amorphous Si70Al30 oxide by ML-hybrid DFT (HSE06) (remark: a learned potential made the glass) -> estimated Eg (with band tails) 5.95 eV
YC2/Si(110) stack, with C segregated at the interface by ML-DFT (r2SCAN) -> interfacial energy per unit area (γ_int) 0.50 J/m^2
Bi1 P1 Sb2 Sr6 [P2_1/c] by ML-r2SCAN+rVV10 -> average electron effective mass 0.192 m_0
CuZn(110) in contact with rutile-structured SnO2(110) by ML-r2SCAN+rVV10 with HSE06 band edges -> ΦBn -0.21 eV
AlZr gate electrode on a-Al2O3, interfacial oxygen 7 nm⁻² by ML-DFT (r2SCAN) (remark: a learned potential made the glass) -> unrelaxed W_sep 2.32 J/m^2
Ag6AsPSe4S4 [Cm] by ML-r2SCAN+rVV10 and PBEsol+U -> ion-clamped dielectric constant 9.7
N2 Zn1 Zr1 [P3m1], Co at the Zr position (Co(Zr)) by ML-r2SCAN with HSE06 band edges (remark: further charges may be stable) -> (+1/0) level relative to the valence band maximum 0.54 eV
Co1 Cr3 O12 Rh1 [P-1], (111) face, from the bulk band edges by ML-DFT (r2SCAN) -> valence band maximum below the vacuum level 7.56 eV
Ca3 La1 Ru1 [P2_1/m], (010) face by ML-BEEF-vdW, on RPBE's structures -> energy of adsorption Ead of chlorine at the BEEF-vdW level -2.94 eV
Fr2 In1 La4 Pb1 Y5 [P31m] by ML-DFT (r2SCAN) -> plasma frequency 1.52 eV
LiAgO2 [P42/mmc] by ML-hybrid DFT (HSE06) -> ion-clamped dielectric constant 5.01
Ge3 N2 Sc6 [I4/mmm] by ML-DFT (r2SCAN) -> ΔHf -1.29 eV atom⁻¹